Y₃In₂FeCuGe₃ (space group P6₃/mmc)
functional: ML-r²SCAN
phonon-limited resistivity at 300 K: 81 μΩ cm

ThPtAl (space group P6̄2m)
functional: ML-PBEsol+SOC
phonon-limited resistivity at 300 K: 47 μΩ cm

Zr₂AlIn₂Sn (space group Pm3̄m)
functional: ML-GGA-PBEsol
phonon-limited resistivity at 300 K: 20.1 μΩ cm

Ni₂Co₃ (space group P4₂/mnm)
functional: ML-GGA-PBEsol
phonon-limited resistivity at 300 K: 2.23 μΩ cm

Hf₃Mg₃Co₃Pd₄Au₃ (space group R3m)
functional: ML-r²SCAN
phonon-limited resistivity at 300 K: 27.1 μΩ cm

Tc₂IrN (space group P6̄m2)
functional: ML-r²SCAN
phonon-limited resistivity at 300 K: 13.0 μΩ cm

SrNi₂Zn₃ (space group P6₃)
functional: ML-r²SCAN
phonon-limited resistivity at 300 K: 23.7 μΩ cm

Sr2RhAuAs2 (space group P-6m2)
functional: ML-r²SCAN
phonon-limited resistivity at 300 K: 33.4 μΩ cm

Ir₃Sn₂Bi (space group P6̄2m)
functional: ML-r²SCAN
phonon-limited resistivity at 300 K: 13.4 μΩ cm

La₅In₂Ge₂ (space group Cmce)
functional: ML-r²SCAN
phonon-limited resistivity at 300 K: 251 μΩ cm

Ag₇TeSe₃ (space group Pm)
functional: ML-r²SCAN
phonon-limited resistivity at 300 K: 108 μΩ cm

MgIn2Ga (space group P63/mmc)
functional: ML-GGA-PBEsol
phonon-limited resistivity at 300 K: 12.9 μΩ cm

YbPtIn (space group P6̄2m)
functional: ML-r²SCAN
phonon-limited resistivity at 300 K: 28.4 μΩ cm

Mn₇Ru₉ (space group I4/mmm)
functional: ML-GGA-PBEsol
phonon-limited resistivity at 300 K: 30.9 μΩ cm

Yb₂Ti₄ZnPd₅ (space group P3̄1m)
functional: ML-r²SCAN
phonon-limited resistivity at 300 K: 94 μΩ cm

Y₃Sc₂Pd₃Au₆ (space group Cmce)
functional: ML-r²SCAN
phonon-limited resistivity at 300 K: 30.1 μΩ cm